Estimates, from a fitted model

Columns: ML-estimated C_44 [GPa]; ML-estimated thermal conductivity [W m⁻¹ K⁻¹]; ML-estimated volume per atom V₀ [Å³ per atom]; ML-estimated Young modulus [GPa]; ML-estimated melting point [K]
Mn₀.₃₉Ni₀.₆₁ | 114 42.5 11.99 202 1527
Ir0.1Os0.9 | 266 78 14.00 652 3114
CrIr4 | 245 50 13.81 508 2406
Br₂CsK | 4.49 1.22 40.1 18.0 908
IrNbTi | 100 18.9 15.93 276 2226
Zn₀.₉₈Ca₀.₀₂F₂ | 38.5 5.9 11.58 96 1204
PbMn₀.₅₅Ta₀.₄₅O₃ | 62 1.68 13.04 143 1598
CsCa₀.₂Cd₀.₈F₃ | 21.1 1.39 18.04 61 1152